# Output of a DFT surrogate

[ML-r2SCAN+rVV10] AlInAs2(100) [zincblende (110)] covered by SrF2(110) (remark: this method failed a lab check): work of interfacial separation = 1.07 J m⁻²